# Neural-network predictions for known or invented materials (not simulated directly)

compound, theory, remark, formation energy [eV/atom]
amorphous Ga51Ta31Al18 oxide, ML-DFT (r2SCAN), a learned potential made the glass, -2.67
non-crystalline Sb34Ge5Se45Te16, ML-r²SCAN+D3, a learned potential made the glass, -0.14
non-crystalline 30.8La2O3-49.6SiO2-19.5Y2O3 (mol%), ML-DFT (r2SCAN), a learned potential made the glass, -3.47
amorphous Si76Ta20Sc4 oxide, ML-DFT (r2SCAN), a learned potential made the glass, -2.95
amorphous Ge42Ga6Se52, ML-r²SCAN+D3, a learned potential made the glass, -0.19
non-crystalline 65SiO2-25Al2O3-10MgO (mol%), ML-DFT (r2SCAN), a learned potential made the glass, -2.99
non-crystalline Sb33In11Te48S8, ML-r²SCAN+D3, a learned potential made the glass, -0.12
non-crystalline Sb23Ge5Si7Se65, ML-r²SCAN+D3, a learned potential made the glass, -0.22
non-crystalline 70.2SiO2-17La2O3-12.9TiO2 (mol%), ML-DFT (r2SCAN), a learned potential made the glass, -3.19
non-crystalline Si0.64Al0.23Ta0.13O1.394N0.371, ML-DFT (r2SCAN), a learned potential made the glass, -2.48
amorphous Se87Sr13 oxide, ML-DFT (r2SCAN), a learned potential made the glass, -1.62
non-crystalline 30.7La2O3-49.7TiO2-19.6SiO2 (mol%), ML-DFT (r2SCAN), a learned potential made the glass, -3.35